| crystal | functional | remark | work of separation [J/m²] |
|---|---|---|---|
| two-layer TaOBr2 | ML-r2SCAN+rVV10 | this method failed a lab check | 0.234 |
| two-layer ScI3 | ML-r2SCAN+rVV10 | this method failed a lab check | 0.188 |
| two-layer LaAgP2Se6 | ML-r2SCAN+rVV10 | this method failed a lab check | 0.261 |
| bilayer NiI2 | ML-r2SCAN+rVV10 | this method failed a lab check | 0.228 |
| two-layer V2S6I | ML-r2SCAN+rVV10 | this method failed a lab check | 0.282 |
| two-layer TaOsSe4 | ML-r2SCAN+rVV10 | this method failed a lab check | 0.356 |
| two-layer SnSO3(H2O) | ML-r2SCAN+rVV10 | this method failed a lab check | 0.432 |
| bilayer CuC2NH2Br | ML-r2SCAN+rVV10 | this method failed a lab check | 0.269 |
| two-layer ZrBr | ML-r2SCAN+rVV10 | this method failed a lab check | 0.277 |
| two-layer LuNH3F3 | ML-r2SCAN+rVV10 | this method failed a lab check | 0.638 |
| two-layer CaAl2Se4 | ML-r2SCAN+rVV10 | this method failed a lab check | 0.243 |
| bilayer Cd3Si2O5(OH)4 (group 185) | ML-r2SCAN+rVV10 | this method failed a lab check | 0.411 |
| two-layer MnCoTe4 | ML-r2SCAN+rVV10 | this method failed a lab check | 0.512 |
| two-layer Pd2TlTe3 | ML-r2SCAN+rVV10 | this method failed a lab check | 0.592 |
| two-layer Zr2PTe2 | ML-r2SCAN+rVV10 | this method failed a lab check | 0.361 |
| two-layer ZrSeS | ML-r2SCAN+rVV10 | this method failed a lab check | 0.278 |
| two-layer TcTe2 | ML-r2SCAN+rVV10 | this method failed a lab check | 0.329 |
| bilayer Bi2Te2S | ML-r2SCAN+rVV10 | this method failed a lab check | 0.289 |
| bilayer NaTa2Te4 | ML-r2SCAN+rVV10 | this method failed a lab check | 0.379 |
| two-layer Ni2NTe2 | ML-r2SCAN+rVV10 | this method failed a lab check | 0.360 |
| bilayer LuSe3 | ML-r2SCAN+rVV10 | this method failed a lab check | 0.385 |
| two-layer TaSe2Cl2 | ML-r2SCAN+rVV10 | this method failed a lab check | 0.234 |
| bilayer NdTe3 | ML-r2SCAN+rVV10 | this method failed a lab check | 0.376 |
| two-layer TaTe4I | ML-r2SCAN+rVV10 | this method failed a lab check | 0.289 |